Estimated by a model fitted to DFT

C (Fd-3m), vanadium (V, which isn't a vacancy) on C's site next to interstitial C / estimated HSE06 (remark: shallow levels aren't counted) / (2−/−) CTL above the VBM 4.99 eV
monoclinic HfO$_2$, V$_{O}$-Cu$_{Hf}$ pair / estimated HSE06 (remark: shallow levels aren't counted) / (3−/−) CTL above the VBM 4.63 eV